Approximate values from a learned model for known or invented materials:

* Bi4CaBa2O11 (P1): ML-r²SCAN mean sound speed 2.8 km/s
* LaWIrPd (Pmmm): ML-r²SCAN mean sound speed 2.3 km/s
* Pd2NiAs4 (C2/m): ML-r²SCAN mean sound speed 2.7 km/s
* La4Zn8GaAsPd2 (Amm2): ML-r²SCAN mean sound speed 2.3 km/s
* IrCa3O5 (C2/c): ML-r²SCAN mean sound speed 3.3 km/s
* TiIr4Zn2Mg (P4/mmm): ML-r²SCAN mean sound speed 3.0 km/s
* SrNiFeF7 (Cc): ML-r2SCAN+U mean sound speed 2.9 km/s
* GaMn2Na3O2F11 (Cmmm): ML-r²SCAN mean sound speed 2.9 km/s
* CdCuZrTi (F-43m): ML-r²SCAN mean sound speed 2.5 km/s
* Ga7Fe2Y3 (Cmmm): ML-r²SCAN mean sound speed 3.0 km/s
* AuCuAlZr (F-43m): ML-r²SCAN mean sound speed 2.1 km/s
* Al5Ru4Ti (P4/mmm): ML-r²SCAN mean sound speed 4.3 km/s